Estimated by a model fitted to DFT

| Crystal | Theory | Remark | Ideal work of separation [J/m2] |
|---|---|---|---|
| thallium(I) oxide (0001) (R3̄m) with a hafnium germanate (001) (I4₁/a) overlayer | ML-r2SCAN+rVV10 | - | 0.32 |
| tantalum (100) (Im3̄m) with a lanthanum (0001) (P6₃/mmc) overlayer | ML-r2SCAN+rVV10 | - | 2.76 |
| silver (001)/lanthanum oxyorthosilicate (1̄01) interface | ML-r2SCAN+rVV10 | this method failed a lab check: a work of adhesion's change between two substrates | 0.71 |
| Li(110) on GaN(10−10) (wurtzite structure) | ML-r2SCAN+rVV10 | this method failed its lab check | 1.83 |
| MgPd (100) (Pm3̄m) with a magnesium (101̄0) (P6₃/mmc) overlayer | ML-r2SCAN+rVV10 | - | 3.02 |
| AuSn₄ (010) (Ccce) with a magnesium diboride (101̄1) (P6/mmm) overlayer | ML-r2SCAN+rVV10 | - | 1.36 |
| AlGaAs₂ (100) (P4̄m2) [zincblende (110)] with a silver indium sulfide (110) (I4̄2d) overlayer | ML-r2SCAN+rVV10 | - | 1.65 |
| Zr₅Si₃ (101̄0) (P6₃/mcm) with a copper monotelluride (001) (Pmmn) overlayer | ML-r2SCAN+rVV10 | - | 2.14 |